| crystal | symmetry | functional | mass density [g/cc] |
|---|---|---|---|
| Ca3In3CBrN3 | P-3m1 | ML-r2SCAN+D4 | 4.87 |
| LiCo2Bi | Fm-3m | ML-r2SCAN+rVV10 | 9.4 |
| Ce3NiGa3 | C2/m | ML-DFT (r2SCAN) | 7.09 |
| OsW3Zr2 | R-3m, rhombohedral | ML-DFT (r2SCAN) | 14.2 |
| PdSe5Ta2 | C2/m, monoclinic | ML-DFT (r2SCAN) | 7.95 |
| BrPrV | P-3m1, trigonal | ML-r2SCAN+D4 | 5.62 |
| YNbO4 (yttrium niobate) | P21/c, monoclinic | ML-DFT (r2SCAN) | 5.38 |
| Hf2N6Sr3Th | C2/m, monoclinic | ML-DFT (r2SCAN) | 8.45 |
| CeCoCu4 | F-43m, cubic | ML-DFT (r2SCAN) | 8.87 |
| GaSb2 | Cmcm, orthorhombic | ML-optB86b-vdW | 6.30 |
| Cd4STe3 | I-42m, tetragonal | ML-DFT (r2SCAN) | 5.50 |
| CoO4Ra | Pnma, orthorhombic | ML-DFT (r2SCAN) | 5.85 |